Rough figures, taken from calculations and perturbed at random

monoclinic HfO2, C on O's site next to La on Hf's site
functional: approximate HSE06
transition level above valence band (+3/+2): 3.06 eV

4H-carborundum, pair made of substitutional Al on the Si site and substitutional vanadium on the Si site
functional: approximate hybrid DFT (HSE06)
pairing energy (isolated defects minus complex) for Al_Si¹⁻ + vanadium_Si¹⁺ -> (Al_Si-vanadium_Si)⁰: 0.34 eV